Estimates, from a fitted model

ML-estimated band-gap energy [eV]
barium cerium tantalum oxide Ba3CeTa3O12: 3.64
AuSe0.98S0.02: 0.81
Tl2AlGaTe4 (I4/mcm): 1.11
barium yttrium potassium telluride BaYKTe3: 2.31
copper cobalt iodide Cu0.85Co0.15I: 2.21
Ba0.67K0.33SbO3: 2.92
Lu1.98Te3Al0.02: 1.13
Mg1.9Ni0.1Bi2B7H13O13: 3.31